According to ML-DFT-HSE06, the (10$\bar{1}$0) face of lithium cadmium osmium hydride LiCd$_4$Os$_2$H$_{13}$ [P6$_3$/mmc, no. 194] (from the bulk band edges) has an ionization potential of 5.7 eV. According to ML-DD-r2SCANH with spin-orbit coupling, ZnBe3Se4 [P3m1] has an estimated band gap of 3.7 eV. At the ML-DFT-PBEsol level, MnIrSn [F-43m] shows a resistivity at 300 K of 29 μΩ cm. According to ML-r2SCAN+rVV10, amorphous Si$_{0.6}$Al$_{0.22}$Ge$_{0.1}$Ca$_{0.08}$O$_x$ (remark: a learned potential made the glass) has a formation energy of -2.9 eV/atom.